Estimated by a model fitted to DFT

At the surrogate r²SCAN+rVV10 level, cubic Sr₃SnO (100) deposited on pyrite-type PtAs₂ (100) (remark: this method failed a lab check: work of separation) shows a work of interfacial separation of 1.77 J/m2.
According to surrogate r²SCAN+rVV10, cubic MgS (100) deposited on tetragonal ZnGeP₂ (110) has a work of interfacial separation of 0.59 J/m2.
At the surrogate r²SCAN+rVV10 level, I-43d Cu15Si4(100) on Pnnm Pd2B(010) shows a work of interfacial separation of 2.94 J/m2.
According to surrogate r²SCAN+rVV10, tetragonal TiAl₃ (112) deposited on cubic ScSb (100) has a work of interfacial separation of 1.61 J/m2.
According to surrogate r²SCAN+rVV10, La(111) on Ta2O5(111) (B-type pentoxide structure) (remark: this method failed a lab check: a work of adhesion's change between two substrates) has a work of separation (WoS) of 2.04 J/m2.
At the surrogate r²SCAN+rVV10 level, cubic LaSn₃ (110) deposited on C15 ZrW₂ (110) shows a work of interfacial separation of 3.31 J/m2.
At the surrogate r²SCAN+rVV10 level, I4/m Nb5Te4(110) on Cmc21 Gd3GaO6(110) (remark: this method failed a lab check: work of separation) shows a work of interfacial separation of 0.73 J/m2.
At the surrogate r²SCAN+rVV10 level, bcc Nb (110) deposited on tetragonal W₂B (001) shows a work of interfacial separation of 5.7 J/m2.
According to surrogate r²SCAN+rVV10, orthorhombic Zr₂Se (110) deposited on orthorhombic Pt₃Ge₂ (100) has a work of interfacial separation of 3.92 J/m2.
At the surrogate r²SCAN+rVV10 level, tetragonal NbP (001) deposited on orthorhombic Hf₃AlN (001) shows a work of interfacial separation of 3.91 J/m2.
At the surrogate r²SCAN+rVV10 level, P63/mmc NiAs(10-10) on I4/mcm Fe2B(001) shows a work of interfacial separation of 2.89 J/m2.
According to surrogate r²SCAN+rVV10, orthorhombic PtGe (001) deposited on δ-Ni₂Si (100) has a work of interfacial separation of 2.82 J/m2.